* Hf1 Mg1 O6 Sr3 (#15): ML-DFT-HSE06 high-frequency dielectric constant 3.46
* Mg4 Sc2 Y2 Yb1(01-15) surface (#166): ML-DFT-r2SCAN surface energy γ 1.02 J/m²
* interface between Os3Ti and HfO2, with 2 O/nm² at the interface: ML-DFT-r2SCAN (remark: a learned potential made the glass) work of separation with slabs frozen at the interface geometry 3.19 J/m²
* Al1 Li1 Pt2(21-30) surface (#194): ML-DFT-r2SCAN surface energy γ 1.42 J/m²
* Ti0.8Tm0.2O0.76N0.76/4H-SiC insulator-semiconductor interface: ML-r²SCAN with hybrid band edges (remark: a learned potential made the glass; this method failed a lab check; 4f levels left out) electron barrier height -0.90 eV
* Ag1 Cr1 Rb2 S4 (#70), Ag-on-Cr antisite: ML-r²SCAN+rVV10 with HSE06 band edges (remark: further charges may be stable) transition level ε(+/0) measured from the VBM 0.34 eV
* I4mm Pb2ZrTiO6(110) [perovskite (100)] on Aem2 Bi2TeO5(100): ML-r²SCAN+rVV10 with HSE06 band edges VBM of Pb2ZrTiO6 relative to Bi2TeO5 0.43 eV
* monolayer Sb2Te3 on PdTe2: ML-r²SCAN+rVV10 with HSE06 band edges (remark: this method failed a lab check) n-SBH 0.10 eV
* PtSn deposited on β-Ga2O3 (010): ML-DFT-r2SCAN specific interface energy γi 1.67 J/m²
* Mg12Te5Pt5Au2 (Cmmm): ML-DFT-r2SCAN shear elastic modulus 26.8 GPa
* Pt (001) on top of β-NaFeO2-type LiGaO2 (100): ML-r²SCAN+rVV10 with HSE06 band edges n-SBH 2.23 eV
* Cu2 Mg1 S4 Sn1 (#82), Cu–Mg antisite pair, charge: 0: ML-DFT-r2SCAN E_f (close antisite pair) 0.23 eV